Surrogate-model predictions

| Formula | Case | Method | Binding energy (Fermi level at the valence band's top) [eV] |
|---|---|---|---|
| hexagonal GaN | single Y atom replacing Ga immediately neighbouring As on the N sublattice | surrogate HSE06 | 0.01 |